Formula, Space group, System, Functional, Remark, Result
SnSc₃AsO₈, P2₁/c, -, ML-DFT-r2SCAN, -, electronic contribution to the dielectric constant from r2SCAN 4.3
NH₄RbSO₄, Pnma, -, ML-DFT-r2SCAN, -, effective mass (holes) 17 m_0
Al₂MgSe₄, Pm, -, ML-DFT-r2SCAN, -, direction-averaged coefficient of linear thermal expansion (CLTE) at 300 K 8 ppm/°C
AgK₄Cl₅, P3m1, -, ML-DFT-r2SCAN, -, effective mass (holes) 6 m_0
Ti₂RhTe₆, P3̄1m, -, ML-DFT-HSE06, -, estimated bandgap 0.0 eV
Fe impurity in W at T = 500 K, -, -, ML-DFT-r2SCAN, -, free energy of solute segregation to grain boundaries -0.9 eV
WTl₄TeO₁₂, P321, -, ML-r2SCAN+rVV10, -, formation energy per atom -1.2 eV/atom
Be3Hf on amorphous ZrO2 with 4.5 O/nm² between them, -, -, ML-DFT-r2SCAN, a learned potential made the glass; this method failed a lab check, effective work function 3.6 eV
ZnNa₂H₄, I4/mmm, -, ML-r2SCAN+rVV10, -, estimated bandgap 3.2 eV
SrMg3TiN4, I41/a, "Li on Sr's site, in the growth that favours it most", ML-r2SCAN with HSE06 band edges, further charges may be stable, defect formation energy E^f for a mid-gap Fermi level 1.3 eV
BiPtO4, P2/m, (100) surface, ML-DFT-r2SCAN, -, E_ads(N) from r2SCAN 2.5 eV
Hf2TiO6, P21/c, -, ML-DFT-HSE06, -, estimated bandgap 4.7 eV
AgNa2AsS4, I-4, (100) surface, ML-DFT-r2SCAN, -, VBM depth below vacuum 5.9 eV
Fe13Ni3, P4/mmm, (101) surface, ML-RPBE, -, H adsorption energy (RPBE) -0.5 eV
MoRuSe4, Pmn21, -, ML-r2SCAN+rVV10, -, shear elastic modulus 31 GPa
Zr₂ON (101̄4), R3̄m, -, ML-RPBE, -, H adsorption energy (RPBE) -0.3 eV